This document contains no calculations or measurements, only machine-learned estimates of what each named method would give. Some random noise has been added.

The entry for a pair of adjacent defects in In0.5Ga0.5As, with In and Ga in alternate (001) planes (the real alloy is mostly random) comprising the Be_Ga substitutional defect and Ta at a site normally held by Ga (remark: all defects neutral) records the estimated HSE06 defect-pair binding energy as about 1.0 eV.
Our estimated HSE06 estimate of the pair binding energy (neutral charge states, negative if unbound) for rock-salt MgO containing the Cd-on-Mg substitution and an extra Ni atom between lattice sites as nearest neighbours is 1.3 eV.
In this work, the binding energy (neutral pair relative to its separate neutral parts, positive if bound) for P substituting for O immediately neighbouring a single F atom replacing O in Si2N2O (Cmc21) at the estimated HSE06 level is about 4.33 eV.
Entry for the Ru_W substitutional defect directly beside H occupying one Se site in monolayer WSe2: estimated HSE06 binding energy (neutral pair relative to its separate neutral parts, positive if bound) = 1.4 eV.
